These calculated values have been blurred a little, so none is exact

## c-Si, As occupying one Si site immediately neighbouring the V_Si defect
approximate HSE06 results
binding energy (positive if they attract) (As_Si(+1) + v_Si(-1) → As_Si–v_Si(0)): 1.13 eV